Surrogate-model predictions

Compound, Space group, System, Functional, Result
zircon-type HfSiO₄, -, In dopant on a Si site next to a Mo dopant on a Hf site, estimated HSE, binding energy (positive if they attract) (between neutral defects) 3.17 eV
β-Ga₂O₃, "C2/m, #12", "Mo diffusing interstitially, 3+ charge state", estimated r²SCAN, migration barrier 1.47 eV